{"compound": "HfPdSn (110) with an InGaP2 (100) [zincblende (110)] overlayer", "method": "ML-r2SCAN+rVV10 with HSE06 band edges", "valence offset (film less substrate) [eV]": -0.7}
{"compound": "ferroelectric orthorhombic ZrO2 (100) with a BaS (100) overlayer", "method": "ML-r2SCAN+rVV10 with HSE06 band edges", "valence offset (film less substrate) [eV]": 2.0}
{"compound": "I41/a CaWO4(001) on Pna21 MgSiN2(010)", "method": "ML-r2SCAN+rVV10 with HSE06 band edges", "valence offset (film less substrate) [eV]": -1.7}
{"compound": "CaPtO3 (110) with an AlSb (110) overlayer", "method": "ML-r2SCAN+rVV10 with HSE06 band edges", "valence offset (film less substrate) [eV]": 0.7}
{"compound": "TmOI (001) with a BaZnF4 (010) overlayer, coincidence cell 2", "method": "ML-r2SCAN+rVV10 with HSE06 band edges", "remark": "4f levels left out", "valence offset (film less substrate) [eV]": -2.6}
{"compound": "SiB3 (010) with a c-BN (110) overlayer", "method": "ML-r2SCAN+rVV10 with HSE06 band edges", "valence offset (film less substrate) [eV]": -1.8}
{"compound": "CuGaS2 (110) with a Se (10-10) overlayer, coincidence cell 2", "method": "ML-r2SCAN+rVV10 with HSE06 band edges", "valence offset (film less substrate) [eV]": 0.1}
{"compound": "tetragonal ZrO2 (100) with a SnTe (110) overlayer", "method": "ML-r2SCAN+rVV10 with HSE06 band edges", "valence offset (film less substrate) [eV]": 4.1}
{"compound": "Fm-3m KCl(100) on Amm2 BaTiO3(010)", "method": "ML-r2SCAN+rVV10 with HSE06 band edges", "valence offset (film less substrate) [eV]": -0.9}
{"compound": "BaO2 (001) with an InVO4 (010) overlayer, coincidence cell 2", "method": "ML-r2SCAN+rVV10 with HSE06 band edges", "valence offset (film less substrate) [eV]": -3.1}
{"compound": "GaP (110) with a Ba3In2O6 (001) overlayer", "method": "ML-r2SCAN+rVV10 with HSE06 band edges", "valence offset (film less substrate) [eV]": -1.3}
{"compound": "RbErO2 (10-11) with a LaSeF (0001) overlayer", "method": "ML-r2SCAN+rVV10 with HSE06 band edges", "remark": "4f levels left out", "valence offset (film less substrate) [eV]": 1.9}
{"compound": "P31c Si3N4(10-10) on Pm-3m SrZrO3(110), fit 2", "method": "ML-r2SCAN+rVV10 with HSE06 band edges", "valence offset (film less substrate) [eV]": 1.6}
{"compound": "Cu2O (111) with a Sr2In2O5 (100) overlayer, coincidence cell 2", "method": "ML-r2SCAN+rVV10 with HSE06 band edges", "valence offset (film less substrate) [eV]": -0.1}
{"compound": "Fm-3m KI(100) on P4/nmm BaHI(001)", "method": "ML-r2SCAN+rVV10 with HSE06 band edges", "valence offset (film less substrate) [eV]": -0.4}
{"compound": "LaLuO3 (001) with a RbLuO2 (10-14) overlayer", "method": "ML-r2SCAN+rVV10 with HSE06 band edges", "valence offset (film less substrate) [eV]": 0.0}
{"compound": "Pnma Mg2SiO4(100) on Pnnm OsP2(010)", "method": "ML-r2SCAN+rVV10 with HSE06 band edges", "valence offset (film less substrate) [eV]": -1.9}
{"compound": "KNO3 (11-20) with an AlP (110) overlayer", "method": "ML-r2SCAN+rVV10 with HSE06 band edges", "valence offset (film less substrate) [eV]": 3.5}
{"compound": "Y6WO12 (10-11) with a LiO (10-10) overlayer, coincidence cell 3", "method": "ML-r2SCAN+rVV10 with HSE06 band edges", "valence offset (film less substrate) [eV]": 0.8}
{"compound": "Y2Si2O7 (110) with a CoCr2O4 (100) overlayer", "method": "ML-r2SCAN+rVV10 with HSE06 band edges", "valence offset (film less substrate) [eV]": 1.5}
{"compound": "GaAs (110) with a BiOI (001) overlayer, coincidence cell 2", "method": "ML-r2SCAN+rVV10 with HSE06 band edges", "valence offset (film less substrate) [eV]": -1.8}
{"compound": "InGaSb2 (100) [zincblende (110)] with a LuTaO4 (010) overlayer", "method": "ML-r2SCAN+rVV10 with HSE06 band edges", "valence offset (film less substrate) [eV]": -4.3}
{"compound": "Fm-3m SrO(100) on P4/nmm AgLaOS(102)", "method": "ML-r2SCAN+rVV10 with HSE06 band edges", "valence offset (film less substrate) [eV]": -1.1}
{"compound": "MgAl2C2 (0001) with a tetragonal BaTiO3 (110) overlayer", "method": "ML-r2SCAN+rVV10 with HSE06 band edges", "valence offset (film less substrate) [eV]": -3.2}